Machine-learning estimates, not calculations

formula  space group  system  method  result
monoclinic HfO2  -  P_O-V_Hf complex  ML-HSE06  binding energy (positive if they attract) (P_O(+3) + v_Hf(-4) → P_O–v_Hf(-1)) 5.5 eV
monoclinic ZrO2  P21/c  In on Zr's site next to W on Zr's site  estimated HSE06  binding energy (positive if they attract) (In_Zr(-1) + W_Zr(0) → In_Zr–W_Zr(-1)) 0.11 eV